Approximate values: calculated results with some random noise added.

Question: For the complex formed by Mg replacing Cu and Mg replacing Cu in cuprite cuprous oxide (remark: the host may rearrange around Mg_Cu–Mg_Cu(0)), what is the binding energy (positive means attraction) for neutral defects in approximate HSE06? Answer: 2.16 eV.
For the complex formed by P replacing Si and the Hf vacancy in zircon-type hafnium silicate (remark: P_Si–v_Hf can rearrange into a lower defect), the binding energy (positive means attraction) for neutral defects expected from approximate HSE06 is 5.28 eV.
The approximate HSE06 result for the binding energy (positive means attraction) for neutral defects of the complex formed by In replacing Ga and Mn replacing Ga in wurtzite gallium nitride (No. 186) is about 0.1 eV.
The approximate HSE06 prediction for the binding energy (positive means attraction) for neutral defects of the complex formed by S replacing As and Te replacing As in CuAu-I ordered In₀.₅Ga₀.₅As (No. 115, ordered mixed crystal) is about -0.3 eV.
The approximate HSE06 number for the binding energy (positive means attraction) for neutral defects of the complex formed by Mg replacing Hf and Ta replacing Hf in monoclinic ordered Hf₀.₅Zr₀.₅O₂ (No. 7, ordered mixed crystal) (remark: the host may rearrange around Mg_Hf(0)) is about 4.47 eV.
Question: For Sc on Al's site next to Zr on Al's site in wurtzite AlN (P63mc), what is the binding energy (positive means attraction) for neutral defects in approximate HSE06? Answer: 0.3 eV.
